Calculated results with some random noise added

An As_N center in alpha-gallium(III) nitride was studied in approximate HSE06, where its transition level above valence band (+1/0) equals 0.31 eV.

Within approximate HSE06, V_O-V_O in ferroelectric orthorhombic hafnium dioxide is found to have a transition level above valence band (0/-2) of 5.39 eV.

Bi_Ge-P_Ge in diamond-cubic germanium in Fd-3m was studied in approximate HSE06, where its binding energy (positive if they attract) (Fermi level at the valence band's top) equals -0.05 eV.

Within approximate HSE06, F_O-V_Al in rhombohedral perovskite lanthanum aluminum oxide (remark: the host may rearrange around F_O–v_Al(+1)) is found to have a transition level above valence band (+1/-2) of 1.23 eV.

Within approximate HSE06, Si_B-Si_B in c-boron nitride is found to have a binding energy (positive if they attract) (Si_B(0) + Si_B(+1) → Si_B–Si_B(+1)) of 0.83 eV.

Within approximate HSE06, As_Ga-V_Ga in cubic gallium(III) arsenide (remark: As_Ga–v_Ga can rearrange into a lower defect; v_Ga can rearrange into a lower defect) is found to have a binding energy (positive if they attract) (As_Ga(+1) + v_Ga(-3) → As_Ga–v_Ga(-2)) of 0.58 eV.

Within approximate HSE06, Cl_O-Y_Zr in monoclinic zirconium oxide (remark: the host may rearrange around Cl_O(+3); the host may rearrange around Y_Zr(+1)) is found to have a binding energy (positive if they attract) (Cl_O(+3) + Y_Zr(+1) → Cl_O–Y_Zr(+4)) of 0.46 eV.

Within approximate HSE06, Mg on Si's site next to interstitial Na in alpha-quartz SiO2 in P3221 is found to have a binding energy (positive if they attract) (Mg_Si(-1) + Na_i(+1) → Mg_Si–Na_i(0)) of 1.44 eV.

N on O's site next to Ti on In's site in bixbyite In2O3 in Ia-3 was studied in approximate HSE06 (remark: N_O–Ti_In(+5) may not be converged), where its binding energy (positive if they attract) (N_O(+4) + Ti_In(+1) → N_O–Ti_In(+5)) equals -0.97 eV.

Within approximate HSE06, Y_Hf-Y_Hf in hafnium orthosilicate in I41/amd is found to have a transition level above valence band (-1/-2) of 1.05 eV.

Within approximate r²SCAN, migration of the Co_Ni–V_Ni pair in fluorite-type nickel disilicide in Fm-3m (remark: The final single points moved r2SCAN's barrier by +0.30 eV, so it depends on the k-points, or on which electronic state a run finds; In r2SCAN the search met a form with two or more host atoms on other elements' sites, 2.0 eV under the path's top; The r2SCAN search in 96 sites also met a path whose top is at only about 3.0 eV) is found to have a migration barrier (in all three dimensions) of 4.54 eV.

C_O-V_O in ordered Hf0.5Zr0.5O2 in Pc (chemically ordered alloy) was studied in approximate HSE06, where its binding energy (positive if they attract) (C_O(+1) + v_O(+2) → C_O–v_O(+3)) equals 0.84 eV.

N on O's site next to a vacancy of O in wurtzite ZnO in P63mc was studied in approximate HSE06, where its transition level above valence band (+1/-1) equals 2.29 eV.

Hf migration by the interstitial mechanism in SiC in F-43m (3C, charge +4) was studied in approximate r²SCAN, where its migration barrier (in all three dimensions) equals 2.61 eV.

Within approximate HSE06, Al_La-O_i in hexagonal lanthanum(III) oxide in P-3m1 (remark: the host may rearrange around Al_La–O_i(+2)) is found to have a transition level below conduction band (+2/+1) of 4.53 eV.

Nickel hopping between interstitial positions in bulk 2H-molybdenum(IV) sulfide in P63/mmc (net charge 0) was studied in approximate r²SCAN, where its migration barrier (within the (0 0 1) plane) equals 1.15 eV.

Nickel hopping between interstitial positions in fluorite-type calcium fluoride in Fm-3m (doubly positive, unpaired electrons: 2) was studied in approximate r²SCAN, where its migration barrier (in all three dimensions) equals 2.24 eV.

Within approximate HSE06, V_Sr-V_Sr in tetragonal strontium titanium oxide in I4/mcm (remark: sensitive to the host's soft mode; the perfect host can distort, which the reference lacks; the host may rearrange around v_Sr–v_Sr(0); the host may rearrange around v_Sr–v_Sr(-1)) is found to have a transition level below conduction band (0/-1) of 2.8 eV.

C on Al's site next to C on Al's site in α-Al2O3 in R-3c was studied in approximate HSE06 (remark: the host may rearrange around C_Al–C_Al(0); C_Al–C_Al(0) may not be converged), where its binding energy (positive if they attract) (C_Al(0) + C_Al(0) → C_Al–C_Al(0)) equals 5.58 eV.

Within approximate r²SCAN, migration of the S_As–V_As pair in zinc-blende aluminum arsenide in F-43m (doubly positive) (remark: The guest and the vacancy have formal charges of one sign, so they may repel, and be kept together only by the definition) is found to have a migration barrier (in all three dimensions) of 1.88 eV.

Within approximate HSE06, Sc_Mg-H_i in rock-salt magnesia is found to have a binding energy (positive if they attract) (between neutral defects) of 3.67 eV.

Ge_C-S_C in carbon in Fd-3m was studied in approximate HSE06, where its transition level above valence band (+1/0) equals 3.49 eV.

Ga_Si-Ga_Si in diamond cubic silicon was studied in approximate HSE06, where its transition level above valence band (-1/-2) equals 0.86 eV.

Interstitial H next to interstitial H in Si2N2O in Cmc21 was studied in approximate HSE06, where its binding energy (positive if they attract) (H_i(-1) + H_i(+1) → H_i–H_i(0)) equals 3.36 eV.

Within approximate HSE06, Zr_Al-Zr_Al in 2H-aluminum nitride is found to have a transition level above valence band (0/-1) of 4.92 eV.

Within approximate HSE06, Mg_Ti-Y_Ti in anatase titania is found to have a binding energy (positive if they attract) (Fermi level at the conduction band's bottom) of -0.08 eV.

Within approximate HSE06, Al_Sn-Nb_Sn in rutile stannic oxide is found to have a transition level above valence band (+1/0) of 0.64 eV.

Within approximate HSE06, C_Si-P_Si in beta-silicon nitride is found to have a binding energy (positive if they attract) (C_Si(-2) + P_Si(-1) → C_Si–P_Si(-3)) of 1.06 eV.

N_Se-Re_W in 2H-tungsten diselenide in P63/mmc was studied in approximate HSE06 (remark: the donor level of Re_W is probably too deep), where its binding energy (positive if they attract) (N_Se(-1) + Re_W(+1) → N_Se–Re_W(0)) equals 0.4 eV.

Within approximate r²SCAN, migration of the Be_Y–V_Y pair in rhombohedral yttrium oxyfluoride in R-3m (net charge -4) (remark: The guest and the vacancy have formal charges of one sign, so they may repel, and be kept together only by the definition; The lowest form's or the saddle's largest moves, in the smaller cell and then in HSE06, add up to over 0.8 Å, so HSE06's value is less sure) is found to have a migration barrier (within the (0 0 1) plane) of 2.6 eV.

La migration by the interstitial mechanism in InGaAs2 in P-4m2 (ordered zinc-blende, charge +3) was studied in approximate r²SCAN, where its migration barrier (within the (0 0 1) plane) equals 0.21 eV.

Ga_Zn-V_O in IGZO in P2/m (chemically ordered alloy) was studied in approximate HSE06, where its binding energy (positive if they attract) (between neutral defects) equals -0.77 eV.